Neural-network predictions for real and hypothetical materials

crystal, symmetry, system, method, result
C5H10N2O6, "P21, #4", -, ML-DFT-r2SCAN, me* 8.8 mₑ
Pt3Ga2Bi intermetallic, "Cmcm, #63", (110) slab, ML-DFT-r2SCAN, electron work function 4.37 eV